{"compound": "BiWSbO6(111)", "space_group": "Pca21", "system": "from the bulk band edges", "method": "ML-DFT-r2SCAN", "ionization potential [eV]": 6.71}
{"compound": "Cs2MgCl4(101)", "space_group": "I4/mmm", "system": "from the bulk band edges", "method": "ML-r2SCAN+rVV10", "ionization potential [eV]": 6.70}
{"compound": "SrZr(BiO3)2", "space_group": "R-3c", "system": "(0001) surface, from the bulk band edges", "method": "ML-DFT-r2SCAN", "ionization potential [eV]": 4.30}
{"compound": "hexagonal ErGaO3(11-20)", "system": "from the bulk band edges", "method": "ML-DFT-HSE06", "remark": "4f levels left out", "ionization potential [eV]": 7.15}
{"compound": "Mn2Si(N2O7)2", "space_group": "C2/c", "system": "(100) surface, from the bulk band edges", "method": "ML-r2SCAN+U", "ionization potential [eV]": 7.15}
{"compound": "Rb2InRhO4(11-20)", "space_group": "P-3m1", "system": "from the bulk band edges", "method": "ML-DFT-HSE06", "ionization potential [eV]": 4.05}
{"compound": "SrB4N5H(102)", "space_group": "P21/c", "system": "from the bulk band edges", "method": "ML-DFT-HSE06", "ionization potential [eV]": 5.90}
{"compound": "Rb2Sn2BiSb", "space_group": "P3m1", "system": "(0001) surface, from the bulk band edges", "method": "ML-r2SCAN+rVV10", "ionization potential [eV]": 1.72}
{"compound": "Sr23Si8TeO40(11-1)", "space_group": "C2", "system": "from the bulk band edges", "method": "ML-DFT-HSE06", "ionization potential [eV]": 3.77}
{"compound": "Cs2SeF6", "space_group": "P41212", "system": "(221) surface, from the bulk band edges", "method": "ML-DFT-r2SCAN", "ionization potential [eV]": 6.56}
{"compound": "Ca2ScGaSe5(001)", "space_group": "Cmc21", "system": "from the bulk band edges", "method": "ML-DFT-HSE06", "ionization potential [eV]": 6.05}
{"compound": "CsK2NbO4(100)", "space_group": "I-42m", "system": "from the bulk band edges", "method": "ML-DFT-r2SCAN", "ionization potential [eV]": 5.28}
{"compound": "TlTbTe2(10-14)", "space_group": "R-3m", "system": "from the bulk band edges", "method": "ML-r2SCAN+rVV10", "remark": "4f levels left out", "ionization potential [eV]": 3.99}
{"compound": "C18H30N4S2(001)", "space_group": "P-1", "system": "from the bulk band edges", "method": "ML-DFT-r2SCAN", "ionization potential [eV]": 4.82}
{"compound": "Ba2ZnSi2OS6(101)", "space_group": "P-421m", "system": "from the bulk band edges", "method": "ML-DFT-r2SCAN", "ionization potential [eV]": 6.06}
{"compound": "Cs3In2I9", "space_group": "P63/mmc", "system": "(21-30) surface, from the bulk band edges", "method": "ML-DFT-HSE06", "ionization potential [eV]": 6.19}
{"compound": "K2RbMoF6(210)", "space_group": "Fm-3m", "system": "from the bulk band edges", "method": "ML-r2SCAN+U", "ionization potential [eV]": 3.74}
{"compound": "Sr3Mg2Cu2P4(0001)", "space_group": "P-3m1", "system": "from the bulk band edges", "method": "ML-DFT-r2SCAN", "ionization potential [eV]": 2.62}
{"compound": "MgCrF5(31-4)", "space_group": "C2/c", "system": "from the bulk band edges", "method": "ML-r2SCAN+U", "ionization potential [eV]": 8.16}
{"compound": "Ba3Si4P6(001)", "space_group": "P21/m", "system": "from the bulk band edges", "method": "ML-DFT-HSE06", "ionization potential [eV]": 4.53}
{"compound": "Mn3Tl4CrInBr14(100)", "space_group": "P21/c", "system": "from the bulk band edges", "method": "ML-r2SCAN+U", "ionization potential [eV]": 5.23}
{"compound": "C10H13O11Pr(010)", "space_group": "P-1", "system": "from the bulk band edges", "method": "ML-r2SCAN+rVV10", "remark": "4f levels left out", "ionization potential [eV]": 6.09}
{"compound": "C3H7N3O5(131)", "space_group": "C2/c", "system": "from the bulk band edges", "method": "ML-DFT-r2SCAN", "ionization potential [eV]": 6.77}
{"compound": "O14H8AgB5", "space_group": "C2/c", "system": "(110) surface, from the bulk band edges", "method": "ML-r2SCAN+rVV10", "ionization potential [eV]": 6.44}